* GaSb0.6875P0.3125/GaSb0.6875As0.3125 interface, coherently strained to (001)-oriented GaSb: ML-HSE06 + SOC (remark: this method failed a lab check) conduction band step from GaP0.3125Sb0.6875 to GaAs0.3125Sb0.6875 -0.11 eV